## amorphous SiO₂/HfO₂ with a mixed-oxide dipole layer (75% V, 25% Tm)
ML-r2SCAN results
remark: a learned potential made the glass; this method failed a lab check; the HfO2 is largely crystalline
threshold shift: -0.16 V